Properties predicted by machine learning for materials that may not exist

| compound | symmetry | theory | Ranganathan–Ostoja-Starzewski anisotropy index |
|---|---|---|---|
| La3Ru3Ga | Cmcm | ML-r2SCAN | 1.65 |
| Hf6NiGe2 | #189 | ML-r2SCAN | 0.265 |
| YBaSbO6 | Cc | ML-r²SCAN+U | 1.10 |
| Eu2ErNbO6 | #12 | ML-r²SCAN+U | 0.44 |
| MnPd6Au2 | C2/m | ML-r2SCAN | 1.21 |
| Ca2WSi3 | #71 | ML-r2SCAN | 0.53 |
| ScNi3Zn9 | #12 | ML-r2SCAN | 0.59 |
| ScNbO4 | P2/c | ML-r2SCAN | 0.44 |
| In7Te10 | R32 | ML-r²SCAN+rVV10 | 0.225 |
| Sr2Pt4ZnGa3 | #229 | ML-r2SCAN | 1.61 |
| CaSi2B2O8 | #62 | ML-r2SCAN | 0.240 |
| Pd4P3Si | #6 | ML-r2SCAN | 0.83 |
| NiCoTeO6 | #163 | ML-r²SCAN+U | 0.35 |
| Sc2VSb4 | #12 | ML-r²SCAN+rVV10 | 0.60 |
| La2Ti6SbPPd6 | Amm2 | ML-r2SCAN | 0.35 |
| AlBr3 | #12 | ML-r²SCAN+rVV10 | 3.7 |
| Mn3Si2TeSe | #176 | ML-r2SCAN | 0.36 |
| Ba3CuSb4 | Immm | ML-r²SCAN+rVV10 | 0.83 |
| Ta21Sn2B6 | #225 | ML-r2SCAN | 0.054 |
| Fe8Co3Bi6Ir4 | Cm | ML-r2SCAN | 1.12 |
| Dy3CuGeSe7 | #173 | ML-r2SCAN | 1.11 |
| CuZnAlSe3 | #8 | ML-r2SCAN | 0.86 |
| MgTeS2 | #10 | ML-r²SCAN+rVV10 | 3.2 |
| Sb6PtLi | #200 | ML-r2SCAN | 0.66 |
| Mg3BaO4 | #65 | ML-r2SCAN | 0.58 |
| Sr2La2Ti2OF2 | #139 | ML-r2SCAN | 0.39 |
| Y7HfTi2Ag8 | #225 | ML-r2SCAN | 0.200 |
| NaBi2IrO8 | Cmmm | ML-r2SCAN | 3.1 |
| GdCuSr | #189 | ML-r2SCAN | 0.37 |
| Sc6TeSb3O2 | #12 | ML-r2SCAN | 1.06 |
| Ac3AgSnS7 | #173 | ML-r2SCAN | 0.189 |
| CuZrO3 | #161 | ML-r²SCAN+U | 0.43 |